Neither calculated nor measured, every value below is a machine-learned model's estimate of what the named method would find. Some random noise has been added.

Question: For one Al atom in place of a host Si atom located at the SiGe(110)/Cu (fcc) boundary (remark: an idealized interface), what is the interfacial dopant segregation energy in ML-estimated r2SCAN? Answer: about -0.7 eV.
In this work, the pairing energy (energy released on pairing) for neutral pair from neutral constituents for a $\mathrm{Li_{Ge}}$-$\mathrm{La_{Ge}}$ pair in α-germanium at the ML-estimated HSE06 level is 2.54 eV.
The short answer is that the ML-estimated r2SCAN work of separation (relaxed, with the impurity staying on whichever surface gives the lower energy) for O-terminated PdCoO₂(0001) coated with Ru(0001), with 6.3 atoms/nm² of Cl at the boundary (remark: not checked against measurements) is about 0.1 J/m2.
The ML-estimated HSE06 result for the binding energy E<sub>b</sub> for neutral pair from neutral constituents (positive = bound) of Au on Zn's site next to Y on Zn's site in zinc-blende ZnS (F-43m) is 3.16 eV.
If you need the impurity-modified work of separation for a layer of Al(111) on a substrate of Al-terminated AlB₂(0001) with H at 0.54 monolayer coverage sandwiched between them (remark: not checked against measurements), ML-estimated r2SCAN gives 1.0 J/m2.
The ML-estimated r2SCAN value of the relaxed adhesion energy (work per area to split the interface, minimized over which surface keeps the impurity) for Pb(111) in contact with Ti-terminated Ti₂AlC(0001) across an interface containing N at a coverage of 1.00 ML (remark: not checked against measurements) is 1.0 J/m2.
The value we adopt for the ML-estimated HSE06 association energy (positive = bound) for neutral pair from neutral constituents of Cd on a lattice site adjacent to interstitial Zr in carbon (No. 227) is about 6.1 eV.
We consider the Ta_i defect attached to a vacancy decorated with three Ga on adjacent substitutional sites in diamond-cubic Ge, for which the ML-estimated HSE06 sequential binding energy (energy with which the preformed neutral cluster holds one further neutral interstitial) is 2.6 eV.
